## HfIr2GeB (P4/mmm)
ML-DFT-r2SCAN results
interband contribution to ε$_2$ at 5 eV: 12.1

## CsNbO3 (Pm-3m)
ML-r2SCAN with spin–orbit coupling results
VB spin splitting: 0.00 meV

## SrLa$_2$IrO$_6$ (No. 14)
ML-DFT-r2SCAN results
predicted band gap including spin-orbit coupling: 0.34 eV

## CaLu$_4$Hf$_2$HgSe$_{12}$ (No. 9)
ML-DFT-HSE06 results
electronic polarizability: 75 Å³ per formula unit

## Hf3Pd5CuPb (P4/mmm)
ML-DFT-r2SCAN results
min(E$_{non}$-FM) − E$_{FM}$: 0 meV per magnetic atom

## Hf$_4$O (No. 164)
ML-DFT-r2SCAN results
E-modulus: 206 GPa

## GeGa$_2$SiAs$_4$ (No. 121), antisite gallium on the germanium sublattice, under the most favorable growth conditions for the defect
ML-r2SCAN with HSE06 band edges results
remark: further charges may be stable
formation energy in the +1 charge state with the Fermi level at the valence band maximum: 0.80 eV

## Mg$_2$AgRh$_3$O$_8$ (No. 160)
ML-DFT-r2SCAN results
elastic tensor component C$_{12}$: 142 GPa

## Ni$_2$Zr$_4$O$_9$ (No. 165)
ML-r2SCAN+rVV10 results
largest site-resolved magnetic moment: 1.31 μ_B

## Na$_2$H$_4$SeO$_6$ (No. 15)
ML-r2SCAN+rVV10 results
D$_{calc}$: 2.73 g/cm³

## TmOI(001) (P4/nmm)/LaRhO$_3$(100) (Pnma)
ML-r2SCAN+rVV10 with HSE06 band edges results
remark: 4f levels left out
E$_c$(TmOI) - E$_c$(LaRhO$_3$): 0.47 eV

## MgIn$_4$PbS$_8$ (No. 160), absolute temperature 300 K
ML-DFT-r2SCAN results
median relaxation time τ of the heat carriers: 24.9 ps

## Mg$_8$Pa$_3$BrN$_{10}$ (No. 82)
ML-DFT-r2SCAN results
magnetic moment: 0.000 Bohr magnetons per atom

## Ga6RhIr (P-6m2)
ML-DFT-r2SCAN results
ratio of absorption cross-section to particle volume for a small sphere suspended in water at wavelengths of 700 to 1350 nm: 5.85 μm²/μm³

## Pa$_4$CrNb$_3$O$_{12}$ (No. 229)
ML-r2SCAN+U results
unscreened Drude plasma energy: 1.62 eV

## C16H16N2O2Pd (P21/c)
ML-r2SCAN with spin–orbit coupling results
linear spin-splitting coefficient for holes: 0.0000 eV Å